Surrogate-model predictions

| Crystal | Symmetry | System | Functional | Remark | Result |
|---|---|---|---|---|---|
| corundum (alumina) | - | C_Al-Fe_Al complex | surrogate HSE06 | shallow levels aren't counted | E(3+/2+) - E_VBM 0.16 eV |
| polar orthorhombic hafnium oxide | No. 29 | Se_O-Co_i complex | ML-estimated HSE06 | shallow levels aren't counted | E(2-/3-) - E_VBM 5.8 eV |
| 4H-silicon carbide | No. 186 | C_Si-Cr_i complex | ML-HSE06 | shallow levels aren't counted | E(+/0) - E_VBM 2.34 eV |
| ordered Hf0.5Zr0.5O2 | No. 7 | Mg_Zr-W_Hf complex, modeled as an ordered alloy | ML-HSE06 | shallow levels aren't counted | E(-/2-) - E_VBM 3.87 eV |